Estimates for ideal, clean interfaces

Q: What does surrogate r²SCAN+rVV10 give for rhombohedral NiS (02-21) with a tetragonal Pt2Si (112) overlayer?
A: The work of separation is 1.7 J/m².

Task: estimate the surrogate r²SCAN+rVV10 result for Fm-3m ScAs(100) on I4/mmm NbGa3(001).
Answer: work of separation 2.23 J/m²

Task: estimate the surrogate r²SCAN+rVV10 result for cubic Fe4N (110) with a hexagonal YCu5 (10-10) overlayer.
Answer: work of separation 2.88 J/m²

Task: estimate the surrogate r²SCAN+rVV10 result for monoclinic ScAl3N4 (010) [wurtzite (11-20)] with a hexagonal MoSe2 (0001) overlayer.
Answer: work of separation 0.43 J/m²